Machine-learning estimates, not calculations

We ran surrogate r2SCAN+rVV10 on Ti-terminated Ti2AlC (0001) with a Ce (111) overlayer (remark: this method has passed no lab check, and failed one on pairs that react) and found that its interface separation energy is 3.04 J/m2.
When rhombohedral RbTbSe2 (10-14) grown on rhombohedral MgPdF6 (0001) is calculated with surrogate r2SCAN+rVV10, the work of separation per unit area is 1.26 J/m2.